| formula | symmetry | method | estimated Eg [eV] |
|---|---|---|---|
| monoclinic Sn3In2F8 | C2/c | ML-HSE | 3.40 |
| Sn3Bi21Te8 | P1 | ML-HSE | 0.00 |
| tetragonal Sr2Se2AsSi | P-4 | ML-HSE | 1.97 |
| BaLi9Ca3Mg5Ge14 | Amm2 | ML-HSE | 0.00 |
| monoclinic InCa2SbP | P21/m | ML-HSE | 0.00 |
| Na5H29I2O24 | P-1 | ML-HSE | 4.23 |
| PuMgIn2Pd2Ru2 | P1 | ML-HSE | 0.00 |
| monoclinic TaSc3Ba6Ge3S6O13 | P21/c | ML-HSE | 3.58 |
| tetragonal PbCs2Cl4 | I4/mmm | ML-HSE | 3.25 |
| Ga3IrCl6F7 | Pnna | ML-G0W0 with spin-orbit coupling | 3.25 |
| Cs3CoCl6 | P-1 | ML-HSE | 2.43 |
| Li11InIr6N24 | P1 | ML-HSE | 0.67 |
| orthorhombic C4H8Cl2O5 | Pnma | ML-HSE | 6.13 |
| Cs3TlMn2Cl9 | P-3m1 | ML-HSE | 0.00 |
| tetragonal HgNa2GeO4 | I41 | ML-HSE | 2.67 |
| triclinic V2MnTiP3O16 | P1 | ML-HSE | 1.71 |
| orthorhombic Zn2CdO2S | Cmc21 | ML-HSE | 2.04 |
| trigonal Nb6TeSeI6Br8 | P3m1 | ML-DD-r²SCANH with spin-orbit coupling | 1.52 |
| monoclinic RuTlCl6 | C2/m | ML-HSE | 1.44 |
| rhombohedral Rh2NiSr | R-3m | ML-HSE | 0.00 |
| Ca8Cu8SnSi7O32 | Cm | ML-HSE | 3.86 |
| cubic Ta3BiSr2O11 | Pn-3 | ML-PBE0 | 4.97 |
| rhombohedral CuSbS2 | R-3m | ML-HSE | 1.06 |
| Ba2GdSbO6 | Fm-3m | ML-HSE | 5.63 |